Machine-learning estimates, not calculations

{"formula": "cubic BN", "case": "1NN complex of Ca occupying one B site with H at an interstitial site", "xc": "ML-predicted HSE06", "remark": "shallow levels aren't counted", "0/-2 thermodynamic level (from VBM) [eV]": 5.29}
{"formula": "sphalerite ZnTe", "case": "interstitial Mn atom adjacent to one Mo atom in place of a host Zn atom", "xc": "ML-predicted HSE06", "remark": "shallow levels aren't counted", "0/-1 level relative to the VBM [eV]": 1.89}
{"formula": "4H-SiC", "sg": "P63mc", "case": "complex of N at a Si site and a Co_i interstitial", "xc": "estimated HSE06", "remark": "shallow levels aren't counted", "ε(+2/+1) − E_V [eV]": 0.91}
{"formula": "fluorite CaF2", "case": "Be atom at an interstitial site beside Si substituting for F", "xc": "surrogate HSE06", "remark": "shallow levels aren't counted", "ε(0/-2) − E_V [eV]": 8.33}